Approximate values: calculated results with some random noise added.

The approximate HSE06 pair binding energy (neutral pair from neutral constituents, > 0 is attractive) for sulfur on the phosphorus site adjacent to sulfur on the phosphorus site in zincblende InP is -0.20 eV.
With the approximate HSE06 functional, the pair binding energy (neutral pair from neutral constituents, > 0 is attractive) for calcium on the gallium site adjacent to boron on the gallium site in hexagonal GaN works out to about 1.05 eV.
The short answer is that the approximate HSE06 pair binding energy (neutral pair from neutral constituents, > 0 is attractive) for a native carbon interstitial adjacent to substitutional boron in cubic diamond (C) is 3.30 eV.
The approximate HSE06 functional places the pair binding energy (neutral pair from neutral constituents, > 0 is attractive) for silicon on the hafnium site adjacent to calcium on the hafnium site in m-HfO2 (remark: the host may rearrange around Ca_Hf–Si_Hf(0); the host may rearrange around Ca_Hf(0)) at 0.9 eV.
For niobium on the hafnium site adjacent to aluminum on the hafnium site in m-HfO2, the approximate HSE06 pair binding energy (neutral pair from neutral constituents, > 0 is attractive) is 2.98 eV.
The approximate HSE06 pair binding energy (neutral pair from neutral constituents, > 0 is attractive) for Cl on C's site next to P on Si's site in 4H-SiC (P63mc) is about 1.7 eV.
In approximate HSE06, the pair binding energy (neutral pair from neutral constituents, > 0 is attractive) associated with hydrogen in an interstitial position adjacent to indium on the gallium site in zincblende AsGa is about -0.1 eV.
With approximate HSE06, the pair binding energy (neutral pair from neutral constituents, > 0 is attractive) for zirconium on the gallium site adjacent to carbon on the oxygen site in β-Ga2O3 is 0.4 eV.
Within approximate HSE06, the pair binding energy (neutral pair from neutral constituents, > 0 is attractive) for Be on Ga's site next to Be on Ga's site in zinc-blende GaAs (F-43m) comes to -0.08 eV.
Result for a nitrogen-site vacancy adjacent to boron on the gallium site in wurtzite GaN, approximate HSE06 level, pair binding energy (neutral pair from neutral constituents, > 0 is attractive): 0.51 eV.
The approximate HSE06 value of the pair binding energy (neutral pair from neutral constituents, > 0 is attractive) for scandium on the silicon site adjacent to arsenic on the silicon site in 4H-CSi (P63mc) is about 3.06 eV.
System: substitutional phosphorus adjacent to substitutional gallium in diamond cubic Si (Fd-3m); functional: approximate HSE06; pair binding energy (neutral pair from neutral constituents, > 0 is attractive): 2.14 eV.
In the case of a lanthanum-site vacancy adjacent to nitrogen on the oxygen site in A-La2O3 (remark: the host may rearrange around N_O–v_La(0); the host may rearrange around v_La(0)), the pair binding energy (neutral pair from neutral constituents, > 0 is attractive) from approximate HSE06 is 3.9 eV.
For cobalt in an interstitial position adjacent to substitutional germanium in diamond cubic Si, the approximate HSE06 pair binding energy (neutral pair from neutral constituents, > 0 is attractive) is -0.3 eV.
The approximate HSE06 prediction for the pair binding energy (neutral pair from neutral constituents, > 0 is attractive) of lanthanum on the hafnium site adjacent to fluorine on the oxygen site in o-HfO2 (Pca21) is 5.2 eV.
For a tin-site vacancy adjacent to tantalum on the tin site in rutile O2Sn (remark: the host may rearrange around Ta_Sn–v_Sn(0); Ta_Sn–v_Sn can rearrange into a lower defect; v_Sn(0) can rearrange into a lower defect; the host may rearrange around v_Sn(0); v_Sn can rearrange into a lower defect), the approximate HSE06 pair binding energy (neutral pair from neutral constituents, > 0 is attractive) is about 3.22 eV.
